Machine-learning estimates, not calculations

a film of Im3̄m Mo(100) on I4/mmm Bi₂O₂Se(103) was studied in surrogate r2SCAN+rVV10 (remark: this method failed a lab check: work of separation), where its ideal work of separation equals 2.75 J m-2. Within surrogate r2SCAN+rVV10, a film of P4₁2₁2 SiO₂(100) on Pnma Sr₃SiO(100) is found to have an ideal work of separation of 3.12 J m-2. Al-terminated Ti₃AlC₂(0001) (312 MAX structure) covered by Ca(001) was studied in surrogate r2SCAN+rVV10 (remark: this method has passed no lab check, and failed one on pairs that react), where its ideal work of separation equals 1.68 J m-2. Within surrogate r2SCAN+rVV10, a film of Pnma SrIn₂O₄(001) on R3̄m AgInO₂(011̄2) is found to have an ideal work of separation of 1.28 J m-2. Within surrogate r2SCAN+rVV10, a film of C2/c Ta₆S(100) on F4̄3m AlP(110) (remark: this method failed a lab check: work of separation) is found to have an ideal work of separation of 2.28 J m-2. a film of Fd3̄m YNi₂(100) on Pm3̄m LiTl(100) was studied in surrogate r2SCAN+rVV10, where its ideal work of separation equals 2.13 J m-2. R-3m Bi(01-12) on Fd-3m Ag2MoO4(110) was studied in surrogate r2SCAN+rVV10 (remark: this method failed a lab check: work of separation), where its ideal work of separation equals 0.84 J m-2. Within surrogate r2SCAN+rVV10, a film of Pm3̄m HfIr₃(100) on P4/mmm NbRu(110) is found to have an ideal work of separation of 6.73 J m-2. Within surrogate r2SCAN+rVV10, a film of P6̄2m Pd₂Si(101̄0) on Im3̄m Ra(110) is found to have an ideal work of separation of 2.01 J m-2. Fm-3m BaTe(100) on Pmmn CrSBr(001) was studied in surrogate r2SCAN+rVV10, where its ideal work of separation equals 0.27 J m-2. Within surrogate r2SCAN+rVV10, a film of Fd3̄m LiZn(111) on Fm3̄m Ar(100) (remark: this method failed a lab check: work of separation) is found to have an ideal work of separation of 0.11 J m-2. R-3m B13C2(01-12) on Fm-3m ZrO2(110) was studied in surrogate r2SCAN+rVV10 (remark: this method failed a lab check: work of separation), where its ideal work of separation equals 3.16 J m-2.